## CaTiO3/KTaO3 on BaTiO3(001)
an ML model of a dielectric-dependent hybrid + SOC results
remark: this method failed a lab check
barrier height for holes going from the first layer to the second layer: 0.24 eV

## KTa0.5Nb0.5O3/PbTiO3 interface, pseudomorphic on Ba0.5Sr0.5Zr0.25Hf0.75O3(001)
an ML model of a dielectric-dependent hybrid + SOC results
remark: this method failed a lab check
barrier height for holes going from the first layer to the second layer: -0.71 eV

## La0.5Y0.5ScO3/KNbO3 interface, pseudomorphic on KTaO3(001)
an ML model of a dielectric-dependent hybrid + SOC results
remark: this method failed a lab check
barrier height for holes going from the first layer to the second layer: -0.13 eV

## Ca0.5Pb0.5HfO3/PbTiO3 interface, pseudomorphic on CaTiO3(001)
an ML model of a dielectric-dependent hybrid + SOC results
remark: this method failed a lab check
barrier height for holes going from the first layer to the second layer: -0.03 eV

## β-Al0.25Ga1.75O3/β-Ga2O3 interface, pseudomorphic on β-Al0.75In0.5Ga0.75O3(001)
an ML model of a dielectric-dependent hybrid + SOC results
remark: this method failed a lab check
barrier height for holes going from the first layer to the second layer: 0.01 eV

## YAl0.5Sc0.5O3/NaSbO3 on NaSbO3(001)
an ML model of a dielectric-dependent hybrid + SOC results
remark: this method failed a lab check
barrier height for holes going from the first layer to the second layer: 0.83 eV

## SrZrO3/K0.5Ag0.5SbO3 on NaTa0.75Nb0.25O3(001)
an ML model of a dielectric-dependent hybrid + SOC results
remark: this method failed a lab check
barrier height for holes going from the first layer to the second layer: -0.79 eV

## β-Al1.25Ga0.75O3/β-In0.25Ga1.75O3 interface, pseudomorphic on β-Al1.5Ga0.5O3(010)
an ML model of a dielectric-dependent hybrid + SOC results
remark: this method failed a lab check
barrier height for holes going from the first layer to the second layer: -0.11 eV

## β-AlIn0.25Ga0.75O3/β-Al0.25In0.25Ga1.5O3 interface, pseudomorphic on β-AlGaO3(010)
an ML model of a dielectric-dependent hybrid + SOC results
remark: this method failed a lab check
barrier height for holes going from the first layer to the second layer: -0.10 eV

## LaAl0.25In0.75O3/Y0.5Bi0.5ScO3 interface, pseudomorphic on KTaO3(001)
an ML model of a dielectric-dependent hybrid + SOC results
remark: this method failed a lab check
barrier height for holes going from the first layer to the second layer: -0.69 eV

## β-In0.5Ga1.5O3/β-Al0.25In0.25Ga1.5O3 interface, pseudomorphic on β-Al0.5Ga1.5O3(001)
an ML model of a dielectric-dependent hybrid + SOC results
remark: this method failed a lab check
barrier height for holes going from the first layer to the second layer: 0.13 eV

## PbHf0.5Ti0.5O3/SrSnO3 interface, pseudomorphic on PbHf0.5Ti0.5O3(001)
an ML model of a dielectric-dependent hybrid + SOC results
remark: this method failed a lab check
barrier height for holes going from the first layer to the second layer: 1.59 eV

## β-Al0.25In0.25Ga1.5O3/β-Al1.5In0.25Ga0.25O3 on β-In0.25Ga1.75O3(010)
an ML model of a dielectric-dependent hybrid + SOC results
remark: this method failed a lab check
barrier height for holes going from the first layer to the second layer: 0.21 eV

## β-Al0.75In0.25GaO3/β-AlGaO3 interface, pseudomorphic on β-Al0.5Ga1.5O3(001)
an ML model of a dielectric-dependent hybrid + SOC results
remark: this method failed a lab check
barrier height for holes going from the first layer to the second layer: 0.11 eV

## NaNbO3/SrZrO3 interface, pseudomorphic on LaGaO3(001)
an ML model of a dielectric-dependent hybrid + SOC results
remark: this method failed a lab check
barrier height for holes going from the first layer to the second layer: 0.27 eV

## KTa0.25Sb0.75O3/SrTiO3 interface, pseudomorphic on Ba0.5Ca0.5TiO3(001)
an ML model of a dielectric-dependent hybrid + SOC results
remark: this method failed a lab check
barrier height for holes going from the first layer to the second layer: -1.03 eV

## β-Al0.25La0.25Ga1.5O3/β-Al0.75In0.5Ga0.75O3 interface, pseudomorphic on β-Al1.25In0.5Ga0.25O3(−201)
an ML model of a dielectric-dependent hybrid + SOC results
remark: this method failed a lab check
barrier height for holes going from the first layer to the second layer: -0.24 eV

## Ca0.5Pb0.5HfO3/BaSnO3 interface, pseudomorphic on Ba0.5Pb0.5SnO3(001)
an ML model of a dielectric-dependent hybrid + SOC results
remark: this method failed a lab check
barrier height for holes going from the first layer to the second layer: 1.45 eV

## K0.5Na0.5Nb0.5Sb0.5O3/LaGaO3 interface, pseudomorphic on Ca0.5Pb0.5SnO3(001)
an ML model of a dielectric-dependent hybrid + SOC results
remark: this method failed a lab check
barrier height for holes going from the first layer to the second layer: -0.27 eV

## LaScO3/Sr0.5Pb0.5Sn0.75Ge0.25O3 interface, pseudomorphic on SrHfO3(001)
an ML model of a dielectric-dependent hybrid + SOC results
remark: this method failed a lab check
barrier height for holes going from the first layer to the second layer: -0.40 eV

## AgTaO3/CaHfO3 interface, pseudomorphic on SrTiO3(001)
an ML model of a dielectric-dependent hybrid + SOC results
remark: this method failed a lab check
barrier height for holes going from the first layer to the second layer: 0.98 eV

## β-Al1.25In0.25Ga0.5O3/β-Al1.25Ga0.75O3 interface, pseudomorphic on β-Al0.5Ga1.5O3(010)
an ML model of a dielectric-dependent hybrid + SOC results
remark: this method failed a lab check
barrier height for holes going from the first layer to the second layer: -0.08 eV

## PbHf0.75Sn0.25O3/CaZr0.5Ge0.5O3 interface, pseudomorphic on SrTiO3(001)
an ML model of a dielectric-dependent hybrid + SOC results
remark: this method failed a lab check
barrier height for holes going from the first layer to the second layer: 1.26 eV

## LaSc0.25Y0.75O3/BiSc0.25In0.75O3 interface, pseudomorphic on KTa0.5Nb0.5O3(001)
an ML model of a dielectric-dependent hybrid + SOC results
remark: this method failed a lab check
barrier height for holes going from the first layer to the second layer: -0.91 eV

## BaSnO3/KTaO3 interface, pseudomorphic on KTa0.75Nb0.25O3(001)
an ML model of a dielectric-dependent hybrid + SOC results
remark: this method failed a lab check
barrier height for holes going from the first layer to the second layer: -0.31 eV

## SrZr0.75Sn0.25O3/SrTiO3 on Ba0.5Ca0.5TiO3(001)
an ML model of a dielectric-dependent hybrid + SOC results
remark: this method failed a lab check
barrier height for holes going from the first layer to the second layer: -0.86 eV

## β-Al0.25Ga1.75O3/β-In0.5Ga1.5O3 interface, pseudomorphic on β-Al0.75In0.5Ga0.75O3(−201)
an ML model of a dielectric-dependent hybrid + SOC results
remark: this method failed a lab check
barrier height for holes going from the first layer to the second layer: -0.21 eV

## Ba0.5Sr0.5Zr0.25Hf0.75O3/SrZr0.25Ti0.75O3 interface, pseudomorphic on NdScO3(001)
an ML model of a dielectric-dependent hybrid + SOC results
remark: this method failed a lab check
barrier height for holes going from the first layer to the second layer: -0.54 eV

## β-Al1.5Ga0.5O3/β-Al0.5In0.25Ga1.25O3 interface, pseudomorphic on β-Al1.5In0.5O3(010)
an ML model of a dielectric-dependent hybrid + SOC results
remark: this method failed a lab check
barrier height for holes going from the first layer to the second layer: -0.25 eV

## KTaO3/La0.5Y0.5ScO3 on KTaO3(001)
an ML model of a dielectric-dependent hybrid + SOC results
remark: this method failed a lab check
barrier height for holes going from the first layer to the second layer: -0.08 eV

## NaSbO3/AgSbO3 interface, pseudomorphic on PrScO3(001)
an ML model of a dielectric-dependent hybrid + SOC results
remark: this method failed a lab check
barrier height for holes going from the first layer to the second layer: -1.13 eV

## β-In0.5Ga1.5O3/β-Al0.75Ga1.25O3 interface, pseudomorphic on β-Al1.5In0.5O3(001)
an ML model of a dielectric-dependent hybrid + SOC results
remark: this method failed a lab check
barrier height for holes going from the first layer to the second layer: 0.16 eV